# Machine-learning estimates for known or invented materials (not first-principles results)

Calculations on La₂AsP₂Au₂ (P3̄m1) with ML-DFT (r2SCAN) yield an average interband dielectric loss factor ε″ over the 800–2500 nm band of 11. Calculations on Sr₄YAg (P4/mmm) with ML-DFT (r2SCAN) yield a C_abs/V of a small sphere in water (700–1350 nm) of 7.6 μm²/μm³.